ML estimates (not simulated directly).

Calculations on amorphous Al48Ta20Zr20Nb12 oxide with ML-DFT (r2SCAN) (remark: a learned potential made the glass) yield a static relative permittivity of 15.1.
Calculations on the (101) surface of La5RhBi2 in Pnma with ML-r²SCAN+rVV10 yield a work function Φ of 2.99 eV.
Calculations on the ZnTe2Br2 bilayer with ML-r²SCAN+rVV10 (remark: this method failed a lab check) yield a work of adhesion (Wad) of 0.245 J m-2.
Calculations on ordered ZrGe0.5Si0.5 in Amm2 with ML-DFT (r2SCAN) yield a bare plasma frequency ωpl of 3.24 eV.
Calculations on non-crystalline 60Nb2O5–32SiO2–8TiO2 (mol%) with ML-r²SCAN+rVV10 (remark: a learned potential made the glass) yield an energy of formation from the elements of -2.88 eV/atom.
Calculations on K2PdV2O7(10-1) in C2/c with ML-DFT (r2SCAN) yield a surface energy σ of 0.37 J m-2.
With ML-DFT (r2SCAN), we obtain for Sc3IrAs2(130) in Cmmm a surface energy σ of 0.94 J m-2.
Calculations on Ge2SF6 in P21/m with ML-hybrid DFT (HSE06) yield an estimated band gap of 5.37 eV.